According to ML-r2SCAN, NGaS2 (I212121) (at 300 K) has an isotopically pure lattice thermal conductivity of 8.0 W/(m K).
At the ML-r2SCAN level, an Al₂O₄Pd(100) slab (P2/c) shows a surface energy of 1.26 J/m².
According to ML-r2SCAN+rVV10, Fm-3m Cu(111) on Fm-3m ZrO2(111) (remark: this method failed a lab check) has a work of separation of 0.90 J/m².
According to ML-r2SCAN+rVV10 with HSE06 band edges, cubic LiBr(100)/trigonal Si₃N₄(10-10) has a valence offset (film less substrate) of -0.34 eV.